Approximate values: calculated results with some random noise added.

Evaluating the (0/2+) charge transition level above the VBM for the aluminum-fluorine pair (Al_{Si}–F_{C}) in 4H-SiC (P6₃mc) with approximate DFT-HSE06 gives 1.4 eV.
Evaluating the work of adhesion W_adh for rigid separation for ZrSiTe/ZrS₂ monolayer with approximate r²SCAN+rVV10 gives about 0.4 J/m2.
In approximate DFT-r2SCAN, the E(impurity at interface) − E(impurity in bulk Si) associated with interstitial oxygen at the interface of germanium grown on (111)-oriented silicon (1.95×10¹⁴ atoms/cm²) is about 0.0 eV.
The approximate r²SCAN+rVV10 with HSE06 band edges result for the valence band offset ΔE_v (positive if lower in the top layer) of a PtTe₂/WTeS heterobilayer (remark: this method failed a lab check: barrier for holes) is about -1.5 eV.
For a system consisting of the Ge/Cd₀.₃₇₅Mg₀.₆₂₅S₀.₈₇₅Se₀.₁₂₅ interface, strained to Ge (110) (remark: this method failed a lab check: barrier for electrons), the approximate HSE06 + SOC conduction band offset ΔE_c (positive if lower in the first layer) is 0.2 eV.
Density functional theory with approximate DFT-r2SCAN puts the lowest total energy found for defects 3.23 Å apart minus that of the nearest pair in the 0 charge state for C on N's site next to Sn on Ga's site in wurtzite GaN (P63mc) at about 0.3 eV.
Approximate DFT-r2SCAN E_seg (relative to bulk Al₀.₂₅Ga₀.₇₅As) for the Be-for-Al or Be-for-Ga substitution at the heterointerface of Al₀.₂₅Ga₀.₇₅As on (001)-oriented GaAs (0.78×10¹⁴ atoms/cm²): -0.03 eV.
With exchange and correlation described by approximate DFT-r2SCAN, the minimum segregation energy for the Zr impurity in Co at T = 450 K is about -1.93 eV.
Question: For substitutional Sb on Ge or Si sites at the Si₀.₅Ge₀.₅/Si(110) interface (0.6×10¹⁴ atoms/cm²) (remark: the alloy is an ordered stand-in), what is the E_seg (relative to bulk Si₀.₅Ge₀.₅) in approximate DFT-r2SCAN? Answer: about 0.00 eV.
The predicted E_seg (relative to bulk Si₀.₇₅Ge₀.₂₅) for the Si/Si₀.₇₅Ge₀.₂₅(001) heterostructure with N replacing an interfacial Ge or Si atom (0.83×10¹⁴ atoms/cm²) (remark: another sort of site lies lower; the alloy is an ordered stand-in; a nearly equal site gives another shift), using approximate DFT-r2SCAN, is about 0.01 eV.
Our approximate DFT-HSE06 estimate of the pairing energy (C_{N} (q = -1) + Zn_{Al} (q = -1) -> (C_{N}-Zn_{Al}) (q = -2), positive if bound) for C on N's site next to Zn on Al's site in wurtzite AlN (P63mc) is about -0.89 eV.
What does approximate DFT-r2SCAN give for the (0/+) charge transition level above the VBM of the lutetium-tungsten pair (Lu_{Hf}–W_{Hf}) in m-HfO₂? 2.3 eV.
The W_sep obtained with approximate r²SCAN+rVV10 for TiN(001) on a LiTaO₃(101̄0) substrate (remark: this method failed a lab check: a work of adhesion's change between two substrates) is about 0.8 J/m2.
